Neural-network predictions:

amorphous silicon yttrium oxynitride (Si0.69Y0.31O0.922N0.615) was studied in an ML model of a learned potential, where its density equals 3.58 g/cm³.
Within an ML model of a learned potential, amorphous Sb21Ge7Se38Te34 is found to have a density of 5.24 g/cm³.
Within an ML model of a learned potential, a-Si0.45La0.45Ti0.1O1.78 is found to have a density of 4.45 g/cm³.
Within an ML model of a learned potential, a-Sb0.31S0.31Ge0.24Te0.14 is found to have a density of 4.73 g/cm³.
a-Si0.87Mg0.13Ox was studied in an ML model of a learned potential, where its density equals 2.25 g/cm³.
a-Si0.61La0.2Y0.19O1.81 was studied in an ML model of a learned potential, where its density equals 3.72 g/cm³.
a-Sc0.62Si0.34Ta0.04O1.71 was studied in an ML model of a learned potential, where its density equals 3.52 g/cm³.
Within an ML model of a learned potential, non-crystalline 57.1SiO2-27.9Al2O3-15Y2O3 (mol%) is found to have a density of 3.13 g/cm³.
a-Se0.59Sb0.28As0.13 was studied in an ML model of a learned potential, where its density equals 4.92 g/cm³.
Within an ML model of a learned potential, amorphous silicon magnesium yttrium oxynitride (Si0.43Mg0.31Y0.26O0.78N0.52) is found to have a density of 3.62 g/cm³.
amorphous Ga36Sb23Ge8Se33 was studied in an ML model of a learned potential, where its density equals 5.07 g/cm³.
Within an ML model of a learned potential, amorphous Se67Y33 oxynitride with 11% N is found to have a density of 4.19 g/cm³.
Within an ML model of a learned potential, amorphous gallium-selenium (20 at.% Ga and 80 at.% Se) is found to have a density of 4.34 g/cm³.
a-Se0.47Ge0.37Si0.16 was studied in an ML model of a learned potential, where its density equals 4.10 g/cm³.
Within an ML model of a learned potential, a-Ge0.36S0.31As0.16Si0.11Se0.06 is found to have a density of 3.59 g/cm³.
Within an ML model of a learned potential, a-Se0.48Si0.29Ga0.15Ge0.08 is found to have a density of 3.92 g/cm³.